{"compound": "Ta2AlC on Si(111)", "method": "ML-r2SCAN with HSE06 band edges", "remark": "this method failed a lab check", "n-SBH [eV]": 0.32}
{"compound": "LaCo5 on AlN(10-10)", "method": "ML-r2SCAN with HSE06 band edges", "remark": "this method failed a lab check", "n-SBH [eV]": 2.79}
{"compound": "NbAu₂/ZnO(000-1) Schottky contact", "method": "ML-r2SCAN with HSE06 band edges", "remark": "this method failed a lab check", "n-SBH [eV]": 0.61}
{"compound": "La₅Si₃/ZnO(0001) Schottky contact", "method": "ML-r2SCAN with HSE06 band edges", "remark": "this method failed a lab check", "n-SBH [eV]": -0.50}
{"compound": "AuSb₂/Si(110) Schottky contact, with segregated Al", "method": "ML-r2SCAN with HSE06 band edges", "remark": "this method failed a lab check", "n-SBH [eV]": 0.65}
{"compound": "VSb2 on ZnO(10-10)", "method": "ML-r2SCAN with HSE06 band edges", "remark": "this method failed a lab check", "n-SBH [eV]": -0.15}
{"compound": "LaSe/InP(100) Schottky contact", "method": "ML-r2SCAN with HSE06 band edges", "remark": "this method failed a lab check", "n-SBH [eV]": 0.35}
{"compound": "TiN/GaN(0001) Schottky contact", "method": "ML-r2SCAN with HSE06 band edges", "remark": "this method failed a lab check", "n-SBH [eV]": 1.15}
{"compound": "Sc₅Si₃/Si(110) Schottky contact, with segregated Al", "method": "ML-r2SCAN with HSE06 band edges", "remark": "this method failed a lab check", "n-SBH [eV]": 0.29}
{"compound": "PtPb₄/GaN(0001) Schottky contact", "method": "ML-r2SCAN with HSE06 band edges", "remark": "this method failed a lab check", "n-SBH [eV]": 0.81}
{"compound": "NbB/CdZnTe₂(001) Schottky contact", "method": "ML-r2SCAN with HSE06 band edges", "remark": "this method failed a lab check", "n-SBH [eV]": 0.89}
{"compound": "ErBi on O-terminated diamond(001)", "method": "ML-r2SCAN with HSE06 band edges", "remark": "this method failed a lab check; 4f levels left out", "n-SBH [eV]": 3.39}
{"compound": "PtIn₂/SiGe(100) Schottky contact", "method": "ML-r2SCAN with HSE06 band edges", "remark": "this method failed a lab check", "n-SBH [eV]": 0.83}
{"compound": "Pd₃Sn/ZnO(0001) Schottky contact", "method": "ML-r2SCAN with HSE06 band edges", "remark": "this method failed a lab check", "n-SBH [eV]": 0.20}
{"compound": "VCoSi/diamond(100) Schottky contact", "method": "ML-r2SCAN with HSE06 band edges", "remark": "this method failed a lab check", "n-SBH [eV]": 4.00}
{"compound": "NbCo2Ga on BeTe(001)", "method": "ML-r2SCAN with HSE06 band edges", "remark": "this method failed a lab check", "n-SBH [eV]": 1.90}